Output of a DFT surrogate for real and hypothetical materials

compound  space group  theory  electrical resistivity times electron mean free path (ρ·λ) for transport along the best axis [×10⁻¹⁶ Ω m²]
CaIn2Cu4BiPt2  I4mm  ML-r²SCAN  13.8